# Machine-learning estimates (not simulated directly)

ML-DFT (r2SCAN) predicts that SrMg5Au3 in Cmcm has a visible light transmittance of a 10 nm film of 33.1 %. ML-DFT (r2SCAN) predicts that Rh2CuAuZn2Ge in Cmc2_1 has a visible light transmittance of a 10 nm film of 28.9 %. ML-DFT (r2SCAN) gives Mg3InGa5 in P6/mmm a visible light transmittance of a 10 nm film of 12.9 %. ML-DFT (r2SCAN) predicts that Pd3Zn5 in Cmmm has a visible light transmittance of a 10 nm film of 41.3 %. ML-r2SCAN+rVV10 gives TaN2Se6 in R3 a visible light transmittance of a 10 nm film of 56.1 %. ML-r2SCAN+rVV10 gives Bi2TlSe4 in R-3m a visible light transmittance of a 10 nm film of 22.6 %. ML-DFT (r2SCAN) gives La3Cu2Ga in Cmmm a visible light transmittance of a 10 nm film of 24.4 %. ML-DFT (r2SCAN) gives SrNi2Au4 in I4/mmm a visible light transmittance of a 10 nm film of 26.7 %. ML-DFT (r2SCAN) gives MgZr2Nb in P4/mmm a visible light transmittance of a 10 nm film of 22.7 %. ML-DFT (r2SCAN) predicts that Hf4MgAlAgPd in P1 has a visible light transmittance of a 10 nm film of 24.4 %. ML-DFT (r2SCAN) predicts that Mo3Al in Pm-3n has a visible light transmittance of a 10 nm film of 13.7 %. ML-DFT (r2SCAN) gives GaSn8Ge7Pd16 in Pbcm a visible light transmittance of a 10 nm film of 22.6 %.